triclinic C₂₇H₂₀Br₂O₃ (space group P1, no. 1), (102)-oriented surface, from the bulk band edges by ML-r2SCAN meta-GGA -> valence band maximum below the vacuum level 5.6 eV
MgFe2O4 (space group Fd-3m), (311) surface, from the bulk band edges by ML-HSE06 hybrid DFT -> valence band maximum below the vacuum level 6.9 eV
cubic Ca₆TcO₈ (space group Fm3̄m, no. 225), (100)-oriented surface, from the bulk band edges by ML-r2SCAN meta-GGA -> valence band maximum below the vacuum level 3.6 eV
triclinic NaPtPaS₃ (space group P1̄, no. 2), (100)-oriented surface, from the bulk band edges by ML-r2SCAN meta-GGA -> valence band maximum below the vacuum level 4.0 eV
triclinic GdAlGa₃B₃C₄O₄ (space group P1̄, no. 2), (001)-oriented surface, from the bulk band edges by ML-r2SCAN meta-GGA -> valence band maximum below the vacuum level 4.6 eV
monoclinic Y₄N₂Te₃ (space group P2₁/c, no. 14), (100)-oriented surface, from the bulk band edges by ML-r2SCAN+rVV10 -> valence band maximum below the vacuum level 5.2 eV
orthorhombic SrYCuS₃ (space group Cmcm, no. 63), (001)-oriented surface, from the bulk band edges by ML-HSE06 hybrid DFT -> valence band maximum below the vacuum level 5.4 eV
Y3In5S12 (space group P21/m), (001) surface, from the bulk band edges by ML-HSE06 hybrid DFT -> valence band maximum below the vacuum level 7.0 eV
La(P2S6)2 (space group I41/a), (100) surface, from the bulk band edges by ML-HSE06 hybrid DFT -> valence band maximum below the vacuum level 6.8 eV
triclinic ScAsS₄ (space group P1̄, no. 2), (001)-oriented surface, from the bulk band edges by ML-r2SCAN+rVV10 -> valence band maximum below the vacuum level 6.7 eV
MgGeF6 (space group Fm-3m), (100) surface, from the bulk band edges by ML-HSE06 hybrid DFT -> valence band maximum below the vacuum level 12.1 eV
monoclinic ScVWO₇ (space group P2₁/c, no. 14), (001)-oriented surface, from the bulk band edges by ML-r2SCAN meta-GGA -> valence band maximum below the vacuum level 9.0 eV
monoclinic Mg₄V₃O₇ (space group C2/m, no. 12), (131)-oriented surface, from the bulk band edges by ML-r2SCAN+U -> valence band maximum below the vacuum level 2.3 eV
tetragonal distrontium stannate (space group I4/mmm, no. 139), (001)-oriented surface, from the bulk band edges by ML-r2SCAN meta-GGA -> valence band maximum below the vacuum level 4.6 eV
Zn2SRuO6 (space group P21/c), (101) surface, from the bulk band edges by ML-HSE06 hybrid DFT -> valence band maximum below the vacuum level 6.1 eV
orthorhombic Ag₂GeSeO₂ (space group Cmc2₁, no. 36), (100)-oriented surface, from the bulk band edges by ML-r2SCAN meta-GGA -> valence band maximum below the vacuum level 5.6 eV
SrSiO3 (space group C2/c), (10-1) surface, from the bulk band edges by ML-HSE06 hybrid DFT -> valence band maximum below the vacuum level 8.1 eV
tetragonal CuAl₅Te₈ (space group P4̄2m, no. 111), (100)-oriented surface, from the bulk band edges by ML-HSE06 hybrid DFT -> valence band maximum below the vacuum level 5.5 eV
orthorhombic Ba₄PdTi₂O₁₀ (space group Cmce, no. 64), (001)-oriented surface, from the bulk band edges by ML-r2SCAN meta-GGA -> valence band maximum below the vacuum level 5.7 eV
triclinic BaSn(O₂)₂ (space group P1̄, no. 2), (110)-oriented surface, from the bulk band edges by ML-r2SCAN meta-GGA -> valence band maximum below the vacuum level 4.9 eV
orthorhombic MgBeZn₃S₃O₁₄ (space group Pnma, no. 62), (120)-oriented surface, from the bulk band edges by ML-HSE06 hybrid DFT -> valence band maximum below the vacuum level 9.1 eV
rhombohedral GdBi₃O₆ (space group R3̄m, no. 166), (101̄7)-oriented surface, from the bulk band edges by ML-r2SCAN meta-GGA -> valence band maximum below the vacuum level 4.9 eV
rhombohedral AcH₃F₆ (space group R3m, no. 160), (112̄0)-oriented surface, from the bulk band edges by ML-r2SCAN meta-GGA -> valence band maximum below the vacuum level 9.5 eV
Rb2Te (space group Fm-3m), (110) surface, from the bulk band edges by ML-HSE06 hybrid DFT -> valence band maximum below the vacuum level 4.3 eV
LuGaTeO6 (space group P312), (11-22) surface, from the bulk band edges by ML-HSE06 hybrid DFT -> valence band maximum below the vacuum level 8.7 eV
monoclinic diterbium trioxide, (201̄)-oriented surface, from the bulk band edges by ML-r2SCAN meta-GGA (remark: 4f levels left out) -> valence band maximum below the vacuum level 6.5 eV
monoclinic KIn₅S₇ (space group P2₁/m, no. 11), (001)-oriented surface, from the bulk band edges by ML-r2SCAN meta-GGA -> valence band maximum below the vacuum level 5.0 eV
CHKN2 (space group P212121), (001) surface, from the bulk band edges by ML-HSE06 hybrid DFT -> valence band maximum below the vacuum level 5.6 eV
tetragonal ytterbium vanadate (space group I4₁/a, no. 88), (112)-oriented surface, from the bulk band edges by ML-r2SCAN meta-GGA -> valence band maximum below the vacuum level 7.5 eV
orthorhombic Ba₂PtO₃ (space group Immm, no. 71), (110)-oriented surface, from the bulk band edges by ML-HSE06 hybrid DFT -> valence band maximum below the vacuum level 4.2 eV
triclinic K₂Ni(SeO₄)₂·2H₂O (space group P1̄, no. 2), (011̄)-oriented surface, from the bulk band edges by ML-r2SCAN+U -> valence band maximum below the vacuum level 7.0 eV
La3Be2Cl9O38 (space group P63/m), (10-10) surface, from the bulk band edges by ML-r2SCAN meta-GGA -> valence band maximum below the vacuum level 9.1 eV